Crystal, Space group, Case, Theory, Remark, Result
"interface of InAs0.375P0.625 with AlAs, coherently strained to (001)-oriented GaAs", -, -, ML-HSE06 + spin-orbit coupling, this method failed a lab check, hole barrier from the first layer into the second 0.5 eV
Li impurity in Ag at T = 600 K, -, -, ML-r2SCAN meta-GGA, -, free energy of segregation to grain boundaries -0.1 eV
AsSiS3, R-3, -, ML-r²SCAN+rVV10, -, formation energy -0.4 eV per atom
La2Nb2Al8Zn4Fe7, I-4m2, -, ML-r2SCAN meta-GGA, -, shear modulus 61 GPa
SrMg2N2, P-3m1, -, ML-r²SCANh, -, electronic permittivity 5.1
ScZrMo3C5, Pmma, -, ML-r2SCAN meta-GGA, -, estimated band gap 0.0 eV
"Pm-3m HoHg(110) on F-43m GaN(100), fit 2", -, -, ML-r²SCAN+rVV10 with HSE06 band edges, this method failed a lab check; 4f levels left out, electron barrier 1.0 eV
AlS, C2/m, (111) surface, ML-r2SCAN meta-GGA, -, ionization potential 5.9 eV